Neural-network predictions for possibly hypothetical materials:

ML-r2SCAN+rVV10 with HSE06 band edges run on P21/m ZrTe3(001) on P-3m1 CaMg2N2(10-11) (remark: this method failed a lab check) finished: electron barrier = 2.86 eV
ML-r2SCAN+rVV10 with HSE06 band edges run on film of CrSb (10-10) [P6₃/mmc] on CdF₂ (110) [Fm-3m], fit 2 (remark: this method failed a lab check) finished: electron barrier = 0.46 eV
ML-r2SCAN+rVV10 with HSE06 band edges run on film of MoO₂ (100) [P4₂/mnm] on ZnSnF₆ (01-12) [R-3] (remark: this method failed a lab check) finished: electron barrier = 1.46 eV
ML-r2SCAN+rVV10 with HSE06 band edges run on film of Cu (100) [Fm-3m] on ScAlCO (01-12) [R-3m] (remark: this method failed a lab check) finished: electron barrier = 0.66 eV
ML-r2SCAN+rVV10 with HSE06 band edges run on film of Ni₃P (100) [I-4] on Sr₂ZnN₂ (001) [I4/mmm] (remark: this method failed a lab check) finished: electron barrier = 0.65 eV
ML-r2SCAN+rVV10 with HSE06 band edges run on film of Au (100) [Fm-3m] on Sm₂O₂S (0001) [P-3m1] (remark: this method failed a lab check; 4f levels left out) finished: electron barrier = 2.16 eV
ML-r2SCAN+rVV10 with HSE06 band edges run on film of PrH₂ (111) [Fm-3m] on InSe (0001) [R3m] (remark: this method failed a lab check; 4f levels left out) finished: electron barrier = 0.11 eV
ML-r2SCAN+rVV10 with HSE06 band edges run on P-3m1 PtTe2(0001) on F-43m ZnSe(110) (remark: this method failed a lab check) finished: electron barrier = 0.90 eV
ML-r2SCAN+rVV10 with HSE06 band edges run on film of Ti₃AlN (111) [Pm-3m] on CaCd₂As₂ (0001) [P-3m1] (remark: this method failed a lab check) finished: electron barrier = 0.30 eV
ML-r2SCAN+rVV10 with HSE06 band edges run on film of HfW₂ (110) [Fd-3m] on Dy₂O₃ (110) [Ia-3] (remark: this method failed a lab check; 4f levels left out) finished: electron barrier = 1.22 eV
ML-r2SCAN+rVV10 with HSE06 band edges run on film of Pd (111) [Fm-3m] on AgAlTe₂ (101) [I-42d] (remark: this method failed a lab check) finished: electron barrier = 1.24 eV
ML-r2SCAN+rVV10 with HSE06 band edges run on film of Co₂Si (101) [Pnma] on AgAlSe₂ (101) [I-42d] (remark: this method failed a lab check) finished: electron barrier = 0.94 eV
ML-r2SCAN+rVV10 with HSE06 band edges run on film of NiSi₂ (110) [Fm-3m] on LaOS (110) [Cmce] (remark: this method failed a lab check) finished: electron barrier = 2.26 eV
ML-r2SCAN+rVV10 with HSE06 band edges run on I4/mmm TiAl3(101) on I-42d ZnGeAs2(110) (remark: this method failed a lab check) finished: electron barrier = 0.50 eV
ML-r2SCAN+rVV10 with HSE06 band edges run on film of Ti₂C (100) [Fd-3m] on Sc₂O₂S (0001) [P6₃/mmc] (remark: this method failed a lab check) finished: electron barrier = 0.65 eV
ML-r2SCAN+rVV10 with HSE06 band edges run on film of WN (0001) [P-6m2] on NaMgAs (001) [P4/nmm] (remark: this method failed a lab check) finished: electron barrier = 0.49 eV
ML-r2SCAN+rVV10 with HSE06 band edges run on film of NbAs (101) [I4₁md] on Sr₂MgBi₂ (110) [Ibam] (remark: this method failed a lab check) finished: electron barrier = 0.42 eV
ML-r2SCAN+rVV10 with HSE06 band edges run on film of TaN (100) [Fm-3m] on Si₂N₂O (110) [Cmc2₁] (remark: this method failed a lab check) finished: electron barrier = 3.62 eV
ML-r2SCAN+rVV10 with HSE06 band edges run on film of HfW₂ (111) [Fd-3m] on MgO₂H₂ (0001) [P-3m1] (remark: this method failed a lab check) finished: electron barrier = 2.04 eV
ML-r2SCAN+rVV10 with HSE06 band edges run on film of W (110) [Im-3m] on HgCdO₂ (11-1) [C2/m] (remark: this method failed a lab check) finished: electron barrier = 0.01 eV
ML-r2SCAN+rVV10 with HSE06 band edges run on film of Pt₂Si (101) [I4/mmm] on InF₃ (01-12) [R-3c] (remark: this method failed a lab check) finished: electron barrier = 1.30 eV
ML-r2SCAN+rVV10 with HSE06 band edges run on film of Zr₃O (11-23) [R-3c] on LiF (100) [Fm-3m] (remark: this method failed a lab check) finished: electron barrier = 4.40 eV
ML-r2SCAN+rVV10 with HSE06 band edges run on film of LiPb (11-20) [R-3m] on SrCaSn (001) [Pnma] (remark: this method failed a lab check) finished: electron barrier = 0.49 eV
ML-r2SCAN+rVV10 with HSE06 band edges run on film of Ta (110) [Im-3m] on Te₂SO₇ (010) [Pmn2₁] (remark: this method failed a lab check) finished: electron barrier = 2.34 eV